* NaMnF3 (Pm-3m), (210) surface, from the bulk band edges: ML-r2SCAN+U ionization energy 5.09 eV
* Zn₈GeSe₄O₁₀ (P6₃cm), (112̄0) slab, from the bulk band edges: ML-DFT-HSE06 ionization energy 6.39 eV
* HgCa₄Te₅ (R3̄m), (0001) slab, from the bulk band edges: ML-r2SCAN+rVV10 ionization energy 5.23 eV
* Cu3AsPO8 (P-1), (010) surface, from the bulk band edges: ML-DFT-HSE06 ionization energy 8.19 eV
* RbCuO₂ (P6₃/mmc), (213̄0) slab, from the bulk band edges: ML-DFT-HSE06 ionization energy 4.96 eV
* C₅H₆Br₂N₂ (Cmce), (110) slab, from the bulk band edges: ML-DFT-r2SCAN ionization energy 6.22 eV
* C6H7BrO3 (P212121), (120) surface, from the bulk band edges: ML-DFT-HSE06 ionization energy 6.78 eV
* ZnInGaO4 (R3m), (0001) surface, from the bulk band edges: ML-DFT-HSE06 ionization energy 7.41 eV
* MgCuGe₃N₅ (P2₁/c), (010) slab, from the bulk band edges: ML-DFT-r2SCAN ionization energy 4.71 eV
* lithium bichromate (P1̄), (010) slab, from the bulk band edges: ML-DFT-r2SCAN ionization energy 8.24 eV
* C₁₀H₁₂N₂O₂ (P1̄), (12̄1) slab, from the bulk band edges: ML-r2SCAN+U ionization energy 5.68 eV
* Nb2O5 (C2/c), (100) surface, from the bulk band edges: ML-DFT-HSE06 ionization energy 8.78 eV
* Hf₄Si₅Sb₄N₈ (P6₃/m), (0001) slab, from the bulk band edges: ML-DFT-HSE06 ionization energy 4.63 eV
* Cu₃PTe₂S₂ (Pmn2₁), (010) slab, from the bulk band edges: ML-DFT-HSE06 ionization energy 5.11 eV
* PdHfF₆ (R3̄), (112̄0) slab, from the bulk band edges: ML-r2SCAN+U ionization energy 8.72 eV
* Cs2SbAs2 (Fmmm), (101) surface, from the bulk band edges: ML-DFT-HSE06 ionization energy 2.75 eV
* S₂O₅ (P2₁/c), (001) slab, from the bulk band edges: ML-r2SCAN+rVV10 ionization energy 8.60 eV
* lithium chlorate (Pna2₁), (010) slab, from the bulk band edges: ML-DFT-r2SCAN ionization energy 8.10 eV
* Hg₂ZnSc₆S₁₂ (P4/nmm), (001) slab, from the bulk band edges: ML-DFT-r2SCAN ionization energy 5.88 eV
* CaCuAs2O7 (P-1), (010) surface, from the bulk band edges: ML-DFT-HSE06 ionization energy 8.49 eV
* B6TeO12 (R-3), (10-10) surface, from the bulk band edges: ML-DFT-r2SCAN ionization energy 9.00 eV
* NiHgP₂O₇ (P1̄), (001) slab, from the bulk band edges: ML-DFT-HSE06 ionization energy 8.21 eV
* HgNa₂O₂ (I4/mmm), (110) slab, from the bulk band edges: ML-DFT-r2SCAN ionization energy 4.99 eV
* PdHfGe (F4̄3m), (100) slab, from the bulk band edges: ML-DFT-r2SCAN ionization energy 4.33 eV